{"formula": "cobalt indium oxide CoInO3", "sg": "P63/mmc", "xc": "ML-r2SCAN+U and PBEsol+U", "high-frequency dielectric constant ε_∞": 6.92}
{"formula": "YScPtCu", "sg": "Amm2", "xc": "ML-r2SCAN", "formation enthalpy [eV atom⁻¹]": -0.79}
{"formula": "Ba-Zn-Sn compound BaZn2Sn2", "sg": "I4/mmm", "xc": "ML-r2SCAN", "predicted electronic band gap [eV]": 0.00}
{"formula": "B2O3", "sg": "Cmc21", "case": "H substituting for O (H_O), in the growth that favours it most", "xc": "ML-r2SCAN with HSE06 band edges", "remark": "further charges may be stable", "defect formation energy E^f for a mid-gap Fermi level [eV]": 1.68}
{"formula": "β-Al0.5Ga1.5O3/β-Al0.5In0.25Ga1.25O3 on β-Al1.5Ga0.5O3(001)", "xc": "an ML model of a dielectric-dependent hybrid with spin–orbit coupling", "remark": "this method failed a lab check", "valence band offset (β-Al0.5Ga1.5O3 relative to β-Al0.5In0.25Ga1.25O3) [eV]": -0.12}
{"formula": "Ta3Nb3Cr2Te6S6", "sg": "Pmmm", "xc": "ML-HSE06", "predicted electronic band gap [eV]": 0.00}
{"formula": "cesium sodium cobalt oxide Cs2NaCoO4", "sg": "P21/m", "xc": "ML-HSE06", "high-frequency dielectric constant ε_∞": 3.30}
{"formula": "Os(0001) on C(0001) (graphite structure)", "xc": "ML-r2SCAN+rVV10", "remark": "this method failed a lab check", "work of separation W_sep [J m-2]": 0.62}
{"formula": "amorphous Y74Si26 oxide", "xc": "ML-r2SCAN+rVV10", "remark": "a learned potential made the glass", "density [g/cm³]": 4.60}
{"formula": "potassium rubidium lead chloride KRbPb2Cl6", "sg": "R3", "xc": "ML-HSE06", "predicted electronic band gap [eV]": 3.87}
{"formula": "potassium magnesium telluride K6MgTe4", "sg": "P63mc", "xc": "ML-r2SCAN and r2SCAN+rVV10", "low-frequency dielectric constant": 6.6}
{"formula": "La3In/AlP(001) interface", "xc": "ML-r2SCAN with HSE06 band edges", "remark": "this method failed a lab check", "n-SBH [eV]": 0.21}